# A fitted model's guesses

According to ML-r2SCAN, boron in tantalum at 750 K has a GB segregation free energy of -2.58 eV. At the ML-r2SCAN level, Ti3TaC3 [Cmcm] shows an intrinsic resistivity at 300 K of 36.2 μΩ·cm. According to ML-r2SCAN with HSE06's shift, Si0.74Y0.21Ca0.05O0.335N1.006 glass (remark: a learned potential made the glass; this method failed a lab check) has a predicted E_Tauc of 4.31 eV. At the ML model of a dielectric-dependent hybrid+SOC level, a BaZr0.25Ge0.75O3/AgNbO3 heterostructure grown on Ba0.5Ca0.5Sn0.75Ti0.25O3(001) (remark: this method failed a lab check) shows a CBM of AgNbO3 relative to BaZr0.25Ge0.75O3 of -0.81 eV. According to ML-HSE06, orthorhombic Pr2CdSn4 [Pnma] (remark: 4f levels left out) has a predicted bandgap energy of 0.00 eV. At the ML-r2SCAN level, the (101) monoclinic Ba6Bi2Ga4O15 surface [P2/c] shows an ionization potential of 4.38 eV. According to ML-r2SCAN, 49.4SrO–32.9SiO2–12.4Al2O3–5.3Y2O3 glass (mol%) (remark: a learned potential made the glass) has a formation energy per atom (ΔE_f) of -3.25 eV/atom. According to ML-r2SCAN, Y3As2Te [P63/mmc] has a predicted bandgap energy of 0.00 eV. At the ML-r2SCAN+rVV10 level, triclinic AgHgCd2InTeS4 [P1] shows a static dielectric constant ε_0 of 12.0. At the ML-r2SCAN with HSE06 band edges level, a W substitutional on Ta (W_{Ta}) in monoclinic aluminum orthotantalate (AlTaO4) [C2/m] (remark: further charges may be stable) shows a (1-/0) defect level above the top of the valence band of 5.41 eV. At the ML-r2SCAN+rVV10 with HSE06 band edges level, monolayer GaS on Sc(10-10) (remark: this method failed a lab check) shows an n-type SBH of 1.69 eV. At the ML-r2SCAN with HSE06 band edges level, PdGe on ZnO(0001) (remark: this method failed a lab check) shows an n-type SBH of 0.20 eV. At the ML-r2SCAN level, an amorphous SiO2/HfO2 stack with a layer of neodymium oxide (remark: a learned potential made the glass; this method failed a lab check; the HfO2 is largely crystalline) shows a threshold voltage shift ΔV_th of -0.574 V. At the ML-PBE0 level, CaGe2O5 [P-1] shows a predicted bandgap energy of 5.46 eV. According to ML-r2SCAN+rVV10, Cu2CdGeTe2S2 [P21/c] (remark: without LO-TO splitting) has a highest phonon wavenumber at q = 0 (without LO–TO splitting) of 347 cm^-1. According to ML-HSE06, rhombohedral RbCr2HPd2S2O15 [R-3m] has an optical permittivity ε_opt of 4.40. At the ML-r2SCAN level, C49-TiSi2 on β-Ga2O3(001) shows an interfacial energy γ of -0.74 J/m². At the ML-r2SCAN+rVV10 level, 1L-MoSi2N4/PdTe2 shows an unrelaxed work of adhesion of 0.27 J/m². According to ML-r2SCAN+rVV10, 22In2O3–31.7SiO2–25.6SnO2–20.7ZnO glass (mol%) (remark: a learned potential made the glass) has a density of 5.45 g/cm3. At the ML-HSE06+SOC level, a GaAsSb (50% Sb)/In0.5625Al0.4375As0.375P0.625 heterostructure grown on AlP0.375Sb0.625(110) (remark: this method failed a lab check) shows a CBM of In0.5625Al0.4375As0.375P0.625 relative to GaAs0.5Sb0.5 of 0.12 eV. According to ML-HSE06, MgZnC2N4 [P21] has an optical permittivity ε_opt of 3.14. At the ML-r2SCAN+rVV10 level, triclinic C8H6Cl2O5W [P-1] shows an electron effective mass m* of 8.6 m_0. At the ML-r2SCAN+rVV10 with HSE06 band edges level, Fm-3m Al(111) on Fm-3m SrSe(100) (remark: this method failed a lab check) shows an n-type SBH of 0.98 eV. At the ML-DD-RSH-CAM level, a Si substitutional on N (Si_{N}) in monoclinic BaMg3TiN4 [Cm] (remark: further charges may be stable) shows a (1-/0) defect level above the top of the valence band of 2.15 eV.